Output of a DFT surrogate for real and hypothetical materials

| Compound | Symmetry | System | Functional | Result |
|---|---|---|---|---|
| IrHgGa2 | P42/mnm | neutral Hg vacancy, Hg-rich | ML-r2SCAN+rVV10 | E_form 1.21 eV |
| NiIrZnIn | No. 216 | - | ML-DFT (r2SCAN) | intraband plasma frequency 5.71 eV |